# Machine-learning estimates (not calculations)

- K₂Sc₂US₆(110) surface in C2/m, from the bulk band edges: ML-r2SCAN+rVV10 E_vac − E_VBM 4.24 eV
- RbInSe₂ in C2/c: ML-r2SCAN+rVV10 effective mass (holes) 1.65 m0
- FeGeO3(OH) in Pm, neutral O vacancy, O-rich: ML-r2SCAN+U E_form 3.35 eV
- MnFe(AsO₄)₂ in P2₁/m: ML-r2SCAN+U estimated VBM–CBM gap 1.55 eV
- Ag₂Se in P-3m1: ML-r2SCAN+rVV10 G-modulus 12.3 GPa
- Y3CdAlTe7 in P63: ML-r2SCAN and HSE06 ε(0) 17.0
- InP₀.₉₃₇₅As₀.₀₆₂₅/Ge₀.₇₁₈₇₅Si₀.₂₈₁₂₅ (substrate: Ge(110)): ML-HSE06 + SOC (remark: this method failed a lab check) band offset CBM(Si₀.₂₈₁₂₅Ge₀.₇₁₈₇₅) − CBM(InAs₀.₀₆₂₅P₀.₉₃₇₅) 0.07 eV
- TiW₄(11-20) surface in R-3m: ML-DFT-r2SCAN surface energy 3.27 J/m^2